Approximate values: calculated results with some random noise added.

In the case of Al alloyed with Y (T = 600 K), the grain boundary segregation free energy from approximate DFT (r2SCAN) is -0.88 eV.
Approximate DFT (r2SCAN) puts the grain boundary segregation free energy for Be in Al at 700 K at about -0.29 eV.
Going by approximate DFT (r2SCAN), the grain boundary segregation free energy for Ga solute in hcp Co at 750 K should be -0.15 eV.
The approximate DFT (r2SCAN) result for the grain boundary segregation free energy of Ta alloyed with F (T = 750 K) is about -1.45 eV.
The table lists the approximate DFT (r2SCAN) grain boundary segregation free energy for Ta alloyed with Y (T = 400 K) as about -1.3 eV.
The approximate DFT (r2SCAN) result for the grain boundary segregation free energy of Au alloyed with Ag (T = 600 K) is about -0.33 eV.
For a system consisting of Au alloyed with Ti (T = 750 K), the approximate DFT (r2SCAN) grain boundary segregation free energy is -0.15 eV.
In the approximate DFT (r2SCAN) description of Mo alloyed with Ti (T = 550 K), the grain boundary segregation free energy is about 0.1 eV.
Question: For S in Al at 600 K, what is the grain boundary segregation free energy in approximate DFT (r2SCAN)? Answer: -0.95 eV.
The predicted grain boundary segregation free energy for Mo in Co at 400 K, using approximate DFT (r2SCAN), is -0.26 eV.
Approximate DFT (r2SCAN) | Au alloyed with Sc (T = 750 K) | grain boundary segregation free energy | -0.21 eV
Estimated grain boundary segregation free energy for Au alloyed with Y (T = 900 K) (approximate DFT (r2SCAN)): about -0.4 eV.
